A fitted model's guesses for materials that may not exist:

| compound | symmetry | case | functional | remark | result |
|---|---|---|---|---|---|
| Zn0.4375Cd0.5625Se–ZnS0.3125Te0.6875 heterointerface (substrate: InP(001)) | - | - | ML-HSE06 with spin–orbit coupling | this method failed a lab check | VBM of Zn0.4375Cd0.5625Se relative to ZnS0.3125Te0.6875 -0.7 eV |
| YCo2Si2 | I4/mmm | (116) surface | ML-DFT (r2SCAN) | - | work function 4.0 eV |